Estimates for ideal, clean interfaces

crystal, functional, remark, ideal work of separation [J m-2]
Fm-3m Cu(110) on Pm-3m TbHg(100), ML-predicted r2SCAN+rVV10, -, 3.12
P63mc PbI2(0001) [4H polytype] on R-3m AgScO2(01-12), ML-predicted r2SCAN+rVV10, -, 0.29
TiSi2(010) [Cmcm]/cubic AcH2(111) stack, ML-predicted r2SCAN+rVV10, -, 2.06
cubic La(100)/tetragonal Pd4Se(001) stack, ML-predicted r2SCAN+rVV10, -, 4.17
tetragonal In(101)/cubic Cu2O(111) stack, ML-predicted r2SCAN+rVV10, this method failed a lab check: work of separation, 1.39
cubic BaMoO3(100)/tetragonal TiSb2(112) stack, ML-predicted r2SCAN+rVV10, -, 1.66
hexagonal BeO(10-10)/orthorhombic KCuO2(010) stack, ML-predicted r2SCAN+rVV10, -, 0.37
cubic YPt3(111)/cubic TiN(100) stack, ML-predicted r2SCAN+rVV10, -, 2.19
Fm-3m TbAs(100) on P-3m1 La2O3(0001), ML-predicted r2SCAN+rVV10, this method failed a lab check: work of separation, 0.77
P63/mmc Na3Sb(0001) on Cmc21 Al4CO4(110), ML-predicted r2SCAN+rVV10, -, 1.1
cubic HfMo2(110)/orthorhombic Sr2GeSe4(010) stack, ML-predicted r2SCAN+rVV10, this method failed a lab check: work of separation, 2.11
cubic C(111)/cubic PbSe(100) stack, ML-predicted r2SCAN+rVV10, -, 2.16
cubic NbN(100)/orthorhombic NbB(001) stack, ML-predicted r2SCAN+rVV10, -, 3.48
Fd-3m TiW(110) [bcc (110)] on F-43m ZnSe(110), ML-predicted r2SCAN+rVV10, this method failed a lab check: work of separation, 2.25
cubic TmAu(100)/cubic GeTe(100) stack, ML-predicted r2SCAN+rVV10, this method failed a lab check: work of separation, 2.22
tetragonal NiF2(110)/cubic SiC2N4(110) stack, ML-predicted r2SCAN+rVV10, -, 0.57
tetragonal In(101)/rhombohedral RbLuS2(0001) stack, ML-predicted r2SCAN+rVV10, this method failed a lab check: work of separation, 0.26
I4/mmm HfH2(101) on Fm-3m NaCl(100), ML-predicted r2SCAN+rVV10, this method failed a lab check: work of separation, 0.31
tetragonal TaMoN(001)/tetragonal VNi3(101) stack, ML-predicted r2SCAN+rVV10, -, 3.07
Fm-3m Au(111) on P21 HfZrO4(102) [ferroelectric hafnia (210)], ML-predicted r2SCAN+rVV10, this method failed a lab check: work of separation, 0.86
Hf(0001) on PdSi(011), ML-predicted r2SCAN+rVV10, "this method has passed no lab check, and failed one on pairs that react", 3.72
P42/mnm RuIn3(101) on Fm-3m CaO(100), ML-predicted r2SCAN+rVV10, -, 0.72
tetragonal V3B2(110)/hexagonal Sc5Ge3(10-10) stack, ML-predicted r2SCAN+rVV10, -, 4.42
Re(0001) on α-silicon nitride-type Si3N4(0001), ML-predicted r2SCAN+rVV10, this method failed its lab check, 2.57
cubic HoTl(111)/cubic VRh3(111) stack, ML-predicted r2SCAN+rVV10, -, 3.43
cubic DyH2(111)/cubic Th(111) stack, ML-predicted r2SCAN+rVV10, -, 2
cubic Si(111)/trigonal Nd2O3(0001) stack, ML-predicted r2SCAN+rVV10, -, 1.45
Pm-3m TbZn(110) on C2/m Ga4GeO8(20-1), ML-predicted r2SCAN+rVV10, this method failed a lab check: work of separation, 1.49
cubic TmTl(111)/trigonal ZrTe2(0001) stack, ML-predicted r2SCAN+rVV10, -, 1.35
P6/mmm ZrB2(0001) on Pmmm KAuO2(010), ML-predicted r2SCAN+rVV10, this method failed a lab check: work of separation, 0.54
cubic ScPd3(100)/hexagonal CrSb(10-10) stack, ML-predicted r2SCAN+rVV10, -, 2.33
Cmcm ScSi(010) on R-3c Al2O3(0001), ML-predicted r2SCAN+rVV10, this method failed a lab check: work of separation, 1.9